* β-Ga1.75In0.25O3–β-AlGaO3 heterointerface on β-Al0.5In0.5GaO3(010): an ML model of a dielectric-dependent hybrid + spin-orbit coupling (remark: this method failed a lab check) electron barrier from the first layer into the second 1.17 eV